BaLaMn₂O₆ (space group Pmn2₁, orthorhombic) | ML-r2SCAN+U | spin polarization ratio at the Fermi level: 100 %